Approximate values from a learned model for real and hypothetical materials.

ML-r2SCAN+rVV10 run on P6/mmm TaB2(10-11) on R3m InSe(0001) finished: interface dipole = 0.2 eV
ML-r2SCAN+rVV10 run on Pm-3n V3Sn (100)/P4_2/mnm FeF2 (110) interface finished: interface dipole = -0.9 eV
ML-r2SCAN+rVV10 run on P-3m1 Ge2Sb2Te5 (0001)/P-3m1 CaMg2Bi2 (0001) interface finished: interface dipole = 0.3 eV
ML-r2SCAN+rVV10 run on P-3m1 MgO2H2 (0001)/C2/c Bi2Ti4O11 (201) interface finished: interface dipole = -1.7 eV
ML-r2SCAN+rVV10 run on R-3m NaInS2 (10-14)/Pnma SrHfO3 (010) interface finished: interface dipole = 0.6 eV
ML-r2SCAN+rVV10 run on Fm-3m KBr (100)/Cmce P (010) interface finished: interface dipole = -0.3 eV
ML-r2SCAN+rVV10 run on C2/c SrGa4O7(100) on P212121 ZnO2H2(010) finished: interface dipole = 0.3 eV
ML-r2SCAN+rVV10 run on P4_2/mnm RuO2 (101)/P4_12_12 TeO2 (100) interface finished: interface dipole = 0.8 eV
ML-r2SCAN+rVV10 run on I4_1md NbAs (001)/Pnma SrCO3 (101) interface finished: interface dipole = 2.3 eV
ML-r2SCAN+rVV10 run on P6_3/mmc MoS2 (0001)/P4_12_12 MgAs4 (100) interface finished: interface dipole = 0.1 eV
ML-r2SCAN+rVV10 run on R-3m Bi2GeTe4 (0001)/Fm-3m Rb2S (110) interface finished: interface dipole = 1.1 eV
ML-r2SCAN+rVV10 run on Pm-3m ZrRu(110) on F-43m CdTe(110) finished: interface dipole = 0.4 eV
ML-r2SCAN+rVV10 run on Fm-3m Ag(111) on P63mc AlN(0001)B, fit 2 finished: interface dipole = 0.5 eV
ML-r2SCAN+rVV10 run on P6_3/mmc WSe2 (0001)/Immm RbO (001) interface, coincidence cell 2 finished: interface dipole = 2.6 eV
ML-r2SCAN+rVV10 run on Fm-3m BaO(100) on Pna21 CdP2(100) finished: interface dipole = -2.0 eV
ML-r2SCAN+rVV10 run on Fm-3m Mg2Ge(110) on P42/mnm SnO2(110), fit 3 finished: interface dipole = -1.7 eV
ML-r2SCAN+rVV10 run on Fm-3m Cu (100)/P-3m1 La2O3 (0001) interface, coincidence cell 3 finished: interface dipole = 1.5 eV
ML-r2SCAN+rVV10 run on P6_3/mmc Er (0001)/Pca2_1 Bi2MoO6 (110) interface finished: interface dipole = -0.7 eV
ML-r2SCAN+rVV10 run on Fddd TiSi2 (010)/C2/c Y2SiO5 (10-1) interface finished: interface dipole = 1.0 eV
ML-r2SCAN+rVV10 run on Fd-3m C (111)/Pnma BaI2 (001) interface finished: interface dipole = 1.4 eV
ML-r2SCAN+rVV10 run on P6_3mc CdSe (0001)A/P4mm BaTiO3 (110) interface finished: interface dipole = 0.6 eV
ML-r2SCAN+rVV10 run on P-6m2 MoC(10-10) on P42/mnm SnO2(100) finished: interface dipole = -0.9 eV
ML-r2SCAN+rVV10 run on R3m MoS2 (0001)/F-43m BAs (110) interface, coincidence cell 3 finished: interface dipole = 0.1 eV
ML-r2SCAN+rVV10 run on P2_1/c Ca3WO6 (10-1)/I4/mmm Ba2ZrO4 (001) interface finished: interface dipole = 1.9 eV
ML-r2SCAN+rVV10 run on I-4m2 KGa3(112) on I-4 ZnAl2Te4(100) finished: interface dipole = -1.6 eV
ML-r2SCAN+rVV10 run on C2/m Ca3V2O8 (100)/P4_2/mbc PdSe (001) interface finished: interface dipole = -0.9 eV
ML-r2SCAN+rVV10 run on P42/mnm ZnF2(100) on P4/nmm BaZrN2(001) finished: interface dipole = 2.2 eV
ML-r2SCAN+rVV10 run on Fm-3m LuS(100) on P-4m2 Si3Ge(110) [diamond structure (100)] finished: interface dipole = -2.4 eV
ML-r2SCAN+rVV10 run on R-3m NaHoS2 (10-14)/Pbam Ca2SnO4 (111) interface finished: interface dipole = 0.9 eV
ML-r2SCAN+rVV10 run on P4_2/nmc HfO2 (001)/R-3m B (01-12) interface finished: interface dipole = -0.8 eV
ML-r2SCAN+rVV10 run on Pm-3m Pd3Sn (100)/F-43m CdTe (110) interface finished: interface dipole = 0.6 eV
ML-r2SCAN+rVV10 run on Fm-3m LuS (100)/Pn-3m Cu2O (110) interface, coincidence cell 2 finished: interface dipole = -1.2 eV